Estimated by a model fitted to DFT

When the vacancy-Be pair (V_O–Be_Hf) in monoclinic HfO2 (space group P21/c) is calculated with surrogate HSE06, the binding energy (positive if they attract) (Be_Hf(0) + v_O(+2) → Be_Hf–v_O(+2)) is 1.67 eV.